Estimated by a model fitted to DFT

* cubic Y2Ti2O7(100) deposited on SiO2(001) [P4_12_12]: surrogate r²SCAN+rVV10 ideal work of separation (W_sep) 2.4 J m-2
* cubic Cs(100) deposited on hexagonal PtSb(10-10): surrogate r²SCAN+rVV10 ideal work of separation (W_sep) 1.2 J m-2
* P63/mmc CuS(0001) on P213 CoSi(100): surrogate r²SCAN+rVV10 ideal work of separation (W_sep) 2 J m-2
* tetragonal MnPd(110) deposited on orthorhombic TiGe2(010): surrogate r²SCAN+rVV10 ideal work of separation (W_sep) 2.6 J m-2
* tetragonal CuAlTe2(110) deposited on tetragonal Cs2HgO2(001): surrogate r²SCAN+rVV10 ideal work of separation (W_sep) 0.4 J m-2
* hexagonal Ru2B3(10-10) deposited on hexagonal Hf2S(0001): surrogate r²SCAN+rVV10 ideal work of separation (W_sep) 5.5 J m-2
* Fdd2 Y3Ge5(010) on P4/nmm AcOCl(001): surrogate r²SCAN+rVV10 (remark: this method failed a lab check: work of separation) ideal work of separation (W_sep) 0.4 J m-2
* Fm-3m LaTe(100) on Fm-3m MgS(100): surrogate r²SCAN+rVV10 (remark: this method failed a lab check: work of separation) ideal work of separation (W_sep) 0.6 J m-2
* Tl(0001) on LaInO3(010) (orthorhombic perovskite structure): surrogate r²SCAN+rVV10 (remark: this method failed a lab check: a work of adhesion's change between two substrates) separation work 1.7 J m-2
* cubic TiW(100) [bcc (100)] deposited on orthorhombic CrB4(100): surrogate r²SCAN+rVV10 ideal work of separation (W_sep) 5.9 J m-2
* hexagonal TaGe2(10-10) deposited on orthorhombic Ti2Se(100): surrogate r²SCAN+rVV10 ideal work of separation (W_sep) 3.3 J m-2
* P-6m2 WN(0001) on Pca21 ZrO2(210): surrogate r²SCAN+rVV10 (remark: this method failed a lab check: work of separation) ideal work of separation (W_sep) 2.1 J m-2
* I4/mmm NbPd3(112) on C2/m Pt3Si(110): surrogate r²SCAN+rVV10 ideal work of separation (W_sep) 3.9 J m-2
* Be(0001) on ZnO(10−10) (wurtzite structure): surrogate r²SCAN+rVV10 (remark: this method failed a lab check: a work of adhesion's change between two substrates) separation work 1.7 J m-2
* TaN(10-11) [P-62m] deposited on orthorhombic CrB(111): surrogate r²SCAN+rVV10 ideal work of separation (W_sep) 3.5 J m-2
* cubic NiAl(110) deposited on trigonal Ba3MgNb2O9(11-20): surrogate r²SCAN+rVV10 (remark: this method failed a lab check: work of separation) ideal work of separation (W_sep) 1.4 J m-2
* cubic ZrIr3(100) deposited on cubic Na2S(111): surrogate r²SCAN+rVV10 (remark: this method failed a lab check: work of separation) ideal work of separation (W_sep) 0.8 J m-2
* I-4 ZnAl2Se4(100) on Fd-3m Si(100): surrogate r²SCAN+rVV10 ideal work of separation (W_sep) 1.4 J m-2
* Fm-3m Cu(111) on Pm-3m YPd3(111): surrogate r²SCAN+rVV10 ideal work of separation (W_sep) 3.1 J m-2
* Cmcm ScGe2(021) on Fm-3m Al(110): surrogate r²SCAN+rVV10 ideal work of separation (W_sep) 1.8 J m-2
* tetragonal TiAl(001) deposited on hexagonal Si3N4(10-10): surrogate r²SCAN+rVV10 (remark: this method failed a lab check: work of separation) ideal work of separation (W_sep) 4 J m-2
* cubic Na(100) deposited on orthorhombic Zn2SnO4(100) [spinel (110)]: surrogate r²SCAN+rVV10 (remark: this method failed a lab check: work of separation) ideal work of separation (W_sep) 2 J m-2
* monoclinic LaNbO4(010) deposited on tetragonal PtS(112): surrogate r²SCAN+rVV10 ideal work of separation (W_sep) 0.9 J m-2
* monoclinic MnPS3(001) deposited on cubic PbSe(100): surrogate r²SCAN+rVV10 ideal work of separation (W_sep) 0.3 J m-2